Estimates, from a fitted model

# ML-estimated band gap [electronvolts]; ML-estimated modulus of compression [gigapascals]; ML-estimated formation energy [eV/atom]; ML-estimated rigidity modulus [GPa]
CuTlSbO₃ (#14) | 1.74 42.9 -1.10 20.3
GeH₄C₄O₁₀ | 4.56 19.0 -1.22 13.2
P₀.₆As₀.₄ | 0.21 29.4 -0.03 23.1
Cd₃S₂Mg₂ | 1.77 53 -0.78 23.2
Y₀.₁₆La₀.₈₄AgSe₂ (#19) | 1.67 57 -1.45 24.1
Ag₃Sb₀.₄Bi₀.₆Se₄ (#121) | 0.56 42.8 -0.16 11.5
Ga₂CdZn₄Te₈ | 1.71 40.0 -0.51 20.5
Cs₂SnBr₁.₈I₄.₂ | 1.45 10.4 -1.17 5.3
TmCu₃LiTe₄ | 1.00 42.5 -0.69 18.4
Sr2Cr0.4Sc0.6ReO6 | 0.59 165 -2.83 74
CdP₁.₉As₀.₁H₆O₇ | 6.05 31.6 -1.48 14.2
PtAu₂O₄I₂N₄ | 1.57 21.1 -0.05 9.2
Rb₂SnI₀.₁Br₅.₉ | 2.77 12.4 -1.44 6.4
CdI₀.₀₈Br₁.₉₂ | 4.44 21.1 -1.07 9.8
La₂Ga₀.₃₃Sb₀.₉₇Bi₀.₀₃S₅ | 1.84 52 -1.66 25.5
LiSrB₅O₉ | 6.25 55 -2.81 36.3
InRb₃As₂ | 0.90 18.2 -0.54 8.6
Fe2SiB2O8 | 2.75 144 -2.38 76
Pd₅O₂I₆ | 1.08 22.4 -0.38 9.7
SnCs₃TeI₉ | 1.22 11.0 -0.96 5.5
Ga₀.₁₄Hg₀.₉As₀.₁Se₀.₈₆ | 1.03 39.4 -0.27 12.9
CaZnSn2As4 | 0.76 51 -0.40 19.5
Cr₀.₀₅Sc₀.₉₅FeO₃ | 2.07 189 -2.77 81
Ho₁.₅Eu₀.₅VMnO₆ | 1.42 168 -3.14 68